compound & space group & method & mean electron effective mass [electron masses] \\
\hline
K$_{4}$SnO$_{3}$ & Cc, no. 9 & ML-r2SCAN+rVV10 & 1.8 \\
KInAs$_{2}$O$_{7}$ & C2, no. 5 & ML-r2SCAN meta-GGA & 0.4 \\
scandium zirconate & P-1, no. 2 & ML-r2SCAN, without spin-orbit coupling, over all directions & 4 \\
double perovskite Cs$_{2}$KTbCl$_{6}$ & - & ML-r2SCAN+rVV10 & 1.3 \\